These calculated values have been blurred a little, so none is exact

approximate DFT-HSE06 gives O-site N adjacent to Mg-site Ga in periclase (MgO) an association energy (> 0 is attractive) for Ga_Mg¹⁺ + N_O⁰ -> (Ga_Mg–N_O)¹⁺ of 0.1 eV.
approximate DFT-HSE06 gives Ni migration by the interstitial mechanism in TiO2 (P42/mnm) (rutile, charge +2, unpaired electrons: 2) (remark: By the program's test, r2SCAN's top is a crossing of two electronic states, and not a smooth saddle) an Em along [0 0 1] of 0.29 eV.
approximate DFT-HSE06 gives Si-site Ti adjacent to C-site S in 4H-SiC an association energy (> 0 is attractive) for S_C⁰ + Ti_Si⁰ -> (S_C–Ti_Si)⁰ of 1.65 eV.
approximate DFT-HSE06 predicts that O-site N adjacent to Zr-site Hf in monoclinic ZrO₂ has an association energy (> 0 is attractive) for Hf_Zr⁰ + N_O²⁺ -> (Hf_Zr–N_O)²⁺ of 0.28 eV.